Machine-learning estimates, not calculations

formula, system, theory, E_b for F_{O}[-] + Liᵢ[-] → (F_{O}-Liᵢ)[2-] (positive = bound) [eV]
m-HfO₂, fluorine–lithium complex (F_{O}–Liᵢ), ML-predicted HSE06, 0.57